ML estimates for known or invented materials.

Interstitial H in Zn3Mo2O9 (space group P21/m) was studied in ML-r²SCAN with HSE06 band edges (remark: further charges may be stable), where its charge-state transition level (0/−) referenced to the VBM equals 4.04 eV. Within ML-HSE06, C on O's site in SnO2 (space group Pbcn) (remark: further charges may be stable) is found to have a charge-state transition level (0/−) referenced to the VBM of 3.06 eV. Br on Se's site in Ca2SiSe4 (space group Pnma) was studied in ML-r²SCAN+rVV10 with HSE06 band edges (remark: further charges may be stable), where its charge-state transition level (0/−) referenced to the VBM equals 2.60 eV. Within ML-r²SCAN with HSE06 band edges, the point defect H_i in strontium molybdate(VI) (space group P21/c) (remark: further charges may be stable) is found to have a charge-state transition level (0/−) referenced to the VBM of 4.94 eV.